RhZr gate electrode on a-HfO2 / ML-r2SCAN meta-GGA (remark: a learned potential made the glass; this method failed a lab check) / WF_eff: 3.65 eV
Tl3Zn gate electrode on a-ZrO2 / ML-r2SCAN meta-GGA (remark: a learned potential made the glass; this method failed a lab check) / WF_eff: 3.88 eV
crystalline Ti3MoC4 on amorphous ZrO2 / ML-r2SCAN meta-GGA (remark: a learned potential made the glass; this method failed a lab check) / WF_eff: 4.20 eV
MoSn gate electrode on a-ZrO2 / ML-r2SCAN meta-GGA (remark: a learned potential made the glass; this method failed a lab check) / WF_eff: 4.30 eV
Y3Ta gate electrode on a-HfO2, with 4.5 O/nm² at the interface / ML-r2SCAN meta-GGA (remark: a learned potential made the glass; this method failed a lab check) / WF_eff: 3.33 eV
MgTi gate electrode on a-HfSiO4 / ML-r2SCAN meta-GGA (remark: a learned potential made the glass; this method failed a lab check) / WF_eff: 3.72 eV
crystalline Mo3ZrN4 gate electrode on a-ZrO2, with 2 O/nm² at the interface / ML-r2SCAN meta-GGA (remark: a learned potential made the glass; this method failed a lab check) / WF_eff: 4.18 eV
Ni3W gate electrode on a-Al2O3 / ML-r2SCAN meta-GGA (remark: a learned potential made the glass; this method failed a lab check) / WF_eff: 4.34 eV
NiMo gate electrode on a-ZrO2 / ML-r2SCAN meta-GGA (remark: a learned potential made the glass; this method failed a lab check) / WF_eff: 4.20 eV
Zn3Bi gate electrode on a-HfO2 / ML-r2SCAN meta-GGA (remark: a learned potential made the glass; this method failed a lab check) / WF_eff: 3.93 eV
crystalline MoN on amorphous HfO2 with 4.5 O/nm² between them / ML-r2SCAN meta-GGA (remark: a learned potential made the glass; this method failed a lab check) / WF_eff: 5.09 eV
largely disordered Ni3Y gate electrode on a-Al2O3 / ML-r2SCAN meta-GGA (remark: a learned potential made the glass; this method failed a lab check) / WF_eff: 3.67 eV
crystalline AuY on amorphous Al2O3 / ML-r2SCAN meta-GGA (remark: a learned potential made the glass; this method failed a lab check) / WF_eff: 3.47 eV
CaTl gate electrode on a-SiO2 / ML-r2SCAN meta-GGA (remark: a learned potential made the glass; this method failed a lab check) / WF_eff: 3.11 eV
Zr3Nb gate electrode on a-SiO2 / ML-r2SCAN meta-GGA (remark: a learned potential made the glass; this method failed a lab check) / WF_eff: 3.68 eV
crystalline AlN gate electrode on a-HfSiO4, with 7 O/nm² at the interface / ML-r2SCAN meta-GGA (remark: a learned potential made the glass; this method failed a lab check) / WF_eff: 4.67 eV
Mn gate electrode on a-ZrO2 / ML-r2SCAN meta-GGA (remark: a learned potential made the glass; this method failed a lab check) / WF_eff: 4.20 eV
ReZr on amorphous ZrO2 / ML-r2SCAN meta-GGA (remark: a learned potential made the glass; this method failed a lab check) / WF_eff: 3.71 eV
crystalline CuIr gate electrode on a-Al2O3 / ML-r2SCAN meta-GGA (remark: a learned potential made the glass; this method failed a lab check) / WF_eff: 5.10 eV
largely disordered Zn3Os gate electrode on a-Al2O3 / ML-r2SCAN meta-GGA (remark: a learned potential made the glass; this method failed a lab check) / WF_eff: 4.02 eV
crystalline Mo3ZrN4 gate electrode on a-Al2O3 / ML-r2SCAN meta-GGA (remark: a learned potential made the glass; this method failed a lab check) / WF_eff: 3.43 eV
crystalline WZrN2 gate electrode on a-ZrO2 / ML-r2SCAN meta-GGA (remark: a learned potential made the glass; this method failed a lab check) / WF_eff: 4.16 eV
LaSn gate electrode on a-HfSiO4 / ML-r2SCAN meta-GGA (remark: a learned potential made the glass; this method failed a lab check) / WF_eff: 3.69 eV
LuHf gate electrode on a-ZrO2, with 7 O/nm² at the interface / ML-r2SCAN meta-GGA (remark: a learned potential made the glass; this method failed a lab check) / WF_eff: 3.49 eV